A fitted model's guesses (not first-principles results).

Sc2AuGa3 (Pmm2) by ML-r²SCAN -> single-crystal elastic constant C33 164 GPa
Er2Mo17C3 (Pm) by ML-r²SCAN -> single-crystal elastic constant C33 371 GPa
Mg3CuIn3P2 (P-62m) by ML-r²SCAN -> single-crystal elastic constant C33 99 GPa
Mo3SiRh (Cmcm) by ML-r²SCAN -> single-crystal elastic constant C33 456 GPa
Ca3Al2N4 (P212121) by ML-r²SCAN -> single-crystal elastic constant C33 204 GPa
VSiWPt (Pmmm) by ML-r²SCAN -> single-crystal elastic constant C33 396 GPa
Y6Pd2Au (C2/m) by ML-r2SCAN+rVV10 -> single-crystal elastic constant C33 92 GPa
Sc3Zr2O4 (R-3m) by ML-r²SCAN -> single-crystal elastic constant C33 277 GPa
La9ZnIn2Sn2 (P63/mmc) by ML-r²SCAN -> single-crystal elastic constant C33 69 GPa
Zn2GeZrP4 (I-4) by ML-r²SCAN -> single-crystal elastic constant C33 124 GPa
Ag6ZnF8 (P-31m) by ML-r²SCAN -> single-crystal elastic constant C33 100 GPa
Sn4Ba3Sb4 (Immm) by ML-r2SCAN+rVV10 -> single-crystal elastic constant C33 65 GPa
WRh6Pt (C2/m) by ML-r²SCAN -> single-crystal elastic constant C33 472 GPa
La2Yb2Zr2Fe2Ag7 (P-62m) by ML-r²SCAN -> single-crystal elastic constant C33 105 GPa
Ir5Ag6 (Immm) by ML-r²SCAN -> single-crystal elastic constant C33 274 GPa
LaCo5Ni8Sb4As6 (Immm) by ML-r²SCAN -> single-crystal elastic constant C33 233 GPa
BaCa2MgAu4 (R-3m) by ML-r²SCAN -> single-crystal elastic constant C33 46 GPa
La2AuPt3Sn4 (P-4m2) by ML-r²SCAN -> single-crystal elastic constant C33 153 GPa
double perovskite Sr2InTaO6 by ML-r²SCAN -> single-crystal elastic constant C33 272 GPa
HoIr2P2 (I4/mmm) by ML-r²SCAN -> single-crystal elastic constant C33 341 GPa
AlFeI6 (P-4) by ML-r²SCAN -> single-crystal elastic constant C33 14 GPa
TaKAs (Pnma) by ML-r²SCAN -> single-crystal elastic constant C33 66 GPa
Y2Ni4Ga3In (P-4m2) by ML-r²SCAN -> single-crystal elastic constant C33 148 GPa
YZrZn6Cr5Ag2 (P-42m) by ML-r²SCAN -> single-crystal elastic constant C33 139 GPa
Fe6In5Al (C2/m) by ML-r²SCAN -> single-crystal elastic constant C33 165 GPa
Ti2Cr3Co24Tc3Mo2 (I4/mmm) by ML-r²SCAN -> single-crystal elastic constant C33 294 GPa
Cs2CoP4O12 (P-1) by ML-r2SCAN+U -> single-crystal elastic constant C33 53 GPa
HfAuGe (Pnma) by ML-r²SCAN -> single-crystal elastic constant C33 220 GPa
Se2AgO3 (Immm) by ML-r²SCAN -> single-crystal elastic constant C33 74 GPa
TiNiPdZn (I-4m2) by ML-r²SCAN -> single-crystal elastic constant C33 241 GPa
Ti4CoP (P4/mcc) by ML-r²SCAN -> single-crystal elastic constant C33 227 GPa
Ca2RhAu5 (P-1) by ML-r²SCAN -> single-crystal elastic constant C33 136 GPa